Rough figures, taken from calculations and perturbed at random.

For a defect pair of a substitutional magnesium impurity and a substitutional arsenic impurity in diamond (C), the (−/0) defect level above the top of the valence band at the approximate r²SCAN level of theory is about 2.58 eV.
Method: approximate r²SCAN; property: (0/+) defect level above the top of the valence band; structure: a defect pair of indium replacing gallium and calcium replacing gallium in wurtzite GaN (P6_3mc); value: 0.2 eV.
The approximate PBE0 (4+/6+) defect level above the top of the valence band for carbon replacing oxygen in monoclinic HfO2 (remark: the host may rearrange around C_O(+6); C_O(+6) may not be converged) is about 2.44 eV.
Turning to Ga on Al's site next to a vacancy of N in wurtzite AlN (P63mc), the approximate HSE06 (2+/3+) defect level above the top of the valence band amounts to 0.70 eV.
Using approximate HSE06, we find that the (4−/3−) defect level above the top of the valence band for a defect pair of silicon replacing hafnium and magnesium replacing hafnium in monoclinic HfO2 (P2_1/c) (remark: some electrons of Mg_Hf–Si_Hf(-3) may be the host's own; some electrons of Mg_Hf–Si_Hf(-4) may be the host's own; Mg_Hf–Si_Hf(-4) may not be converged) is 5.4 eV.
We report the approximate HSE06 (2−/−) defect level above the top of the valence band for a defect pair of a missing zinc atom and lithium replacing zinc in zinc blende ZnSe (F-43m) (remark: Li_Zn–v_Zn can rearrange into a lower defect) as 1.18 eV.
